Estimates, from a fitted model

Columns: ML-estimated average volume per atom [Å³]; ML-estimated Debye temperature [K]; ML-estimated enthalpy of formation [eV/atom]; ML-estimated thermal conductivity [W/mK]
EuNiSb2 | 23.8, 215, -0.73, 10.4
RuI2O2C2 | 24.2, 148, -0.59, 2.75
Mg2PdH5 | 9.81, 455, -0.28, 4.66
Al2LuC4Cl7O4 | 23.1, 198, -1.53, 2.05
Ga2Se2Cl7 | 28.8, 151, -0.99, 1.01
NaSmS2O8 | 12.76, 390, -2.33, 1.94
CaWS4 | 23.6, 224, -1.08, 2.04
TlCuSCl | 23.0, 167, -0.55, 0.70
HgTeH9C4Br2 | 14.08, 165, -0.09, 1.13
GaH6CBiO5F | 10.31, 288, -1.16, 0.97
Na4Nb3Br13O36 | 15.66, 249, -0.64, 1.20
NaBa2P5O15 | 14.02, 381, -2.78, 1.36
LaS13 | 26.3, 196, -0.39, 1.25
Ba3Zn3TeAs2O14 | 14.80, 351, -2.16, 1.48
Ba2Al2Sb3 | 33.6, 206, -0.81, 1.29
Mn8H8Hg2O4W | 11.50, 305, -0.70, 2.71